Properties predicted by machine learning for known or invented materials (not calculations):

1. Im-3m V(110) on R-3m NaErS2(0001): ML-r2SCAN+rVV10 with HSE06 band edges (remark: this method failed a lab check; 4f levels left out) hole barrier 1.1 eV
2. tetragonal BaCu4Ga4 [I4/m, #87]: ML-DFT-r2SCAN sunlight absorbed by an opaque piece 38 %
3. trigonal Ga3TiV8 [P3m1, #156]: ML-DFT-r2SCAN sunlight absorbed by an opaque piece 39 %
4. orthorhombic Ta5Ru3 [Cmmm, #65]: ML-DFT-r2SCAN interband ε2 (5 eV) 14
5. triclinic C15H14Cl3O2Pd [P-1, #2]: ML-r2SCAN+rVV10 distance to the next conduction band 0.6 eV
6. Ti2MnAlB8 [P6/mmm]: ML-DFT-r2SCAN longitudinal sound speed 10.0 km/s
7. orthorhombic La3NdCu2 [Pmc21, #26]: ML-DFT-r2SCAN absorption of a small sphere in water (400 to 700 nm) 19 μm²/μm³
8. NbTaMo6 [I4/mmm]: ML-DFT-r2SCAN unscreened plasma energy of free electrons 7.3 eV
9. KLi6VO6 [R-3m]: ML-r2SCAN shifted to the HSE06 gap direct absorption at 589 nm 0 per μm
10. NaCl (110) [Fm-3m] on a SiO2 (001) [P41212] substrate: ML-r2SCAN+rVV10 interface dipole -2.6 eV
11. NiAl(110) on BeAl2O4(101) (olivine structure): ML-r2SCAN+rVV10 spacing 1.5 Å
12. cubic Cr6LiSi [Pm-3, #200]: ML-DFT-r2SCAN mean sound speed 4.5 km/s
13. triclinic Sr2HfAu3Sn4 [P-1, #2]: ML-DFT-r2SCAN reflectance (550 nm) 52 %
14. hexagonal La49TmMn2Ge9 [P-62m, #189]: ML-DFT-r2SCAN (remark: 4f moments left out) lead of parallel spins over the best other order -10 meV per magnetic atom
15. Mo2N (100) [I41/amd] contact on SrO2 (001) [I4/mmm]: ML-r2SCAN+rVV10 with HSE06 band edges (remark: this method failed a lab check) hole barrier 1.6 eV
16. melt-quenched amorphous Ga0.42Zn0.34Mg0.24O1.21: ML-r2SCAN+rVV10 (remark: a learned potential made the glass) mean coordination of the cations 4.4